Calculated results with some random noise added

Formula  System  Theory  Pair binding energy ((Sn_Si-Zn_Si)′′ formed from Sn_Si^× + Zn_Si′′, energy cost of separating the pair) [eV]
c-Si  Sn_Si-Zn_Si pair  approximate HSE06  -0.38